# Machine-learning estimates for materials that may not exist

[ML-r²SCAN+rVV10 with HSE06 band edges] Pd(111) on top of TeO2(101): Schottky barrier to the conduction band = 1.95 eV
[ML-r²SCAN+rVV10 with HSE06 band edges] monolayer BiOCl on Ta2Se (remark: this method failed a lab check): Schottky barrier to the conduction band = -0.29 eV
[ML-r²SCAN+rVV10] TiMoBi (space group Cmcm): free-carrier plasma frequency = 3.77 eV
[ML-HSE06 + spin-orbit coupling] In0.4375Al0.3125Ga0.25P/In0.125Al0.875As on Ge(110) (remark: this method failed a lab check): electron barrier from the first layer into the second layer = -0.13 eV